Task: estimate the ML-r2SCAN shifted to the HSE06 gap result for ZrLa<sub>3</sub>Rb<sub>3</sub>O<sub>8</sub> (#166).
Answer: α<sub>dir</sub>(589 nm) 0 per μm

Q: What does ML-HSE06 hybrid DFT give for Ag<sub>3</sub>MnI<sub>6</sub>O<sub>18</sub> (#2)?
A: The predicted direct gap E<sub>g</sub>^dir is 2.6 eV.

Task: estimate the ML-r2SCAN with HSE06 band edges result for Cl replacing O (Cl<sub>O</sub>) in Ta<sub>9</sub>SbO<sub>25</sub> (#82) (under the most favorable growth conditions for the defect) (remark: further charges may be stable).
Answer: formation energy in the +1 charge state with the Fermi level at the valence band maximum -1.4 eV

Task: estimate the ML-r2SCAN meta-GGA result for Ta6Nb5Sn (Immm).
Answer: spectral reflectance R(λ) at 650 nm 61 %

Q: What does ML-r2SCAN+rVV10 shifted to the HSE06 gap give for C<sub>30</sub>H<sub>22</sub>N<sub>2</sub>Ge<sub>6</sub> (#2)?
A: The ideal solar cell efficiency for a 0.5 μm thick absorber with direct absorption only is 0 %.

Q: What does ML-r2SCAN meta-GGA give for CuYHf<sub>2</sub>N (#123)?
A: The max. plasma freq. is 4.0 eV.

Q: What does ML-r2SCAN shifted to the HSE06 gap give for In<sub>2</sub>GaO<sub>3</sub>F<sub>3</sub> (#14)?
A: The refractive index at a wavelength of 589 nm is 1.8.

Q: What does ML-r2SCAN meta-GGA give for Co<sub>2</sub>YCa (#38)?
A: The ρ<sub>0λ</sub> along the best axis is 28 ×10⁻¹⁶ Ω m².